Ta2MoFe6 (space group P63mc, hexagonal) | ML-r²SCAN | intensity reflection coefficient at 633 nm: 59.8 %
BaYTi2O5 (space group P4/nmm, tetragonal) | ML-r2SCAN+U | intensity reflection coefficient at 633 nm: 17.3 %
Cr6Ir15Pd2Rh (space group Amm2, orthorhombic) | ML-r²SCAN | intensity reflection coefficient at 633 nm: 65.4 %
HgCd2ZnO4 (space group Pmn21, orthorhombic) | ML-r²SCAN | intensity reflection coefficient at 633 nm: 16.4 %
Si2GaN (space group P63/mmc, hexagonal) | ML-r²SCAN | intensity reflection coefficient at 633 nm: 39.7 %
Ca5La8Mg2Zn3Ag (space group C2/m, monoclinic) | ML-r²SCAN | intensity reflection coefficient at 633 nm: 65.4 %
LaPd2In (space group P63/mmc, hexagonal) | ML-r²SCAN | intensity reflection coefficient at 633 nm: 48.5 %
ScRh4Sn3 (space group I4/mmm, tetragonal) | ML-r²SCAN | intensity reflection coefficient at 633 nm: 48.4 %
Sc2Zn2Sn (space group P4/mbm, tetragonal) | ML-r²SCAN | intensity reflection coefficient at 633 nm: 55.2 %
Ta2IrIn (space group P21/m, monoclinic) | ML-r²SCAN | intensity reflection coefficient at 633 nm: 51.9 %
V4BN2 (space group I4/m, tetragonal) | ML-r²SCAN | intensity reflection coefficient at 633 nm: 57.7 %
Pb2ZnSbO6 (space group I4/m) | ML-r²SCAN | intensity reflection coefficient at 633 nm: 13.6 %
UTl3 (space group Pmn21, orthorhombic) | ML-r²SCAN | intensity reflection coefficient at 633 nm: 67.3 %
Rb3Mg4F12 (space group Im-3, cubic) | ML-r²SCAN | intensity reflection coefficient at 633 nm: 5.4 %
Sc3GeTi4 (space group P4/mmm) | ML-r²SCAN | intensity reflection coefficient at 633 nm: 53.4 %
HfPtCuZn (space group F-43m, cubic) | ML-r²SCAN | intensity reflection coefficient at 633 nm: 54.1 %
Hf2IrAl3 (space group P63/mmc, hexagonal) | ML-r²SCAN | intensity reflection coefficient at 633 nm: 51.9 %
SrAlSi4Ni3 (space group P4/mmm, tetragonal) | ML-r²SCAN | intensity reflection coefficient at 633 nm: 52.1 %
Ca9Pd (space group P-31m) | ML-r²SCAN | intensity reflection coefficient at 633 nm: 77.4 %
ScZn2 (space group Cmcm, orthorhombic) | ML-r²SCAN | intensity reflection coefficient at 633 nm: 58.0 %
Sr2Cu4GeSb3 (space group P-4m2) | ML-r2SCAN+rVV10 | intensity reflection coefficient at 633 nm: 35.5 %
Al3Zn2NiAg15Au7 (space group Im-3m, cubic) | ML-r²SCAN | intensity reflection coefficient at 633 nm: 79.6 %
YTi6B3 (space group P-421m, tetragonal) | ML-r²SCAN | intensity reflection coefficient at 633 nm: 50.9 %
Ba3Mg3CN3O2 (space group P-62m) | ML-r²SCAN | intensity reflection coefficient at 633 nm: 14.5 %
Zr3ScON (space group P-3m1) | ML-r²SCAN | intensity reflection coefficient at 633 nm: 49.9 %
MoRhPt (space group P4/mmm, tetragonal) | ML-r²SCAN | intensity reflection coefficient at 633 nm: 69.7 %
HfCuIn2 (space group P4/mmm, tetragonal) | ML-r²SCAN | intensity reflection coefficient at 633 nm: 50.9 %
La5CuAu4 (space group P4/mmm, tetragonal) | ML-r²SCAN | intensity reflection coefficient at 633 nm: 56.8 %
CrCu4Rh3S16 (space group P42/mmc, tetragonal) | ML-r²SCAN | intensity reflection coefficient at 633 nm: 36.1 %
CoTiTaIr (space group P4mm, tetragonal) | ML-r²SCAN | intensity reflection coefficient at 633 nm: 51.7 %
BaLu2Cu2Zn2 (space group R-3m, rhombohedral) | ML-r²SCAN | intensity reflection coefficient at 633 nm: 63.5 %
Sr3LaAl2Pd3Au2 (space group R-3, rhombohedral) | ML-r²SCAN | intensity reflection coefficient at 633 nm: 60.5 %